Mg$_{2}$SnGeSe$_{6}$ (Cc, monoclinic) by ML-r2SCAN+rVV10 -> ΔE(VB1–VB2) 0.020 eV
K$_{3}$Co$_{3}$Au$_{6}$Se$_{2}$S$_{4}$ (C2/m, monoclinic) by ML-r²SCAN -> ΔE(VB1–VB2) 0.091 eV